These calculated values have been blurred a little, so none is exact

approximate HSE06 hybrid DFT run on monoclinic HfO2, tungsten-for-hafnium substitution neighboring a barium-for-hafnium substitution finished: pair binding energy (Ba_Hf^2- + W_Hf^0 ⇌ (Ba_Hf–W_Hf)^2-, energy cost of separating the pair) = 0.49 eV